Estimates, from a fitted model

# ML-estimated Poisson's ratio; ML-estimated volume per atom [Å³]
Tl3SbTe3 | 0.34 33.4
Al0.8Os6.32W0.8712V0.0088 | 0.28 14.20
LaO2 | 0.30 14.99
orthorhombic C2GeO4 (Pnma, no. 62) | 0.27 15.67
Ba2NbSi3Pt10 | 0.33 17.63
WGa2 | 0.29 15.54
Cr2TeC | 0.27 13.83
VS4NO4 | 0.26 17.45
DyCdAg | 0.34 22.9
Ni6P | 0.33 10.84
SrYb2Fe2S7 | 0.29 21.7
AlFeAg2 | 0.35 15.32
cubic MnCu2Ir (Fm-3m, no. 225) | 0.32 13.11
Pd0.6Ni0.4 | 0.34 13.40
MnIr2 | 0.26 13.89
Mn0.5Mg0.5 | 0.24 17.45
SbF5 | 0.20 15.06
ScBr3 | 0.25 30.5
V6O5 | 0.28 9.79
Ni4Sb8.76Sn3.24 | 0.28 22.6
Mo5SiC2 | 0.29 12.48
Bi1.4P0.6S3 | 0.26 24.4
Mn3Si0.77Ge0.23C2 | 0.23 10.21
Ge0.92Si0.08O2 | 0.24 12.71
La2Ni9Ge (P6/mmm) | 0.32 14.53
Cu1.84Ni0.16O | 0.44 12.55
PO | 0.22 16.57
TiS0.1365N0.7735 | 0.24 10.56
Al6P | 0.27 18.20
Al2Ni3Mo3O12 | 0.31 10.04
Gd2GeAsBr5 | 0.28 29.7
Zr0.8Sc0.2O1.9259 | 0.30 11.58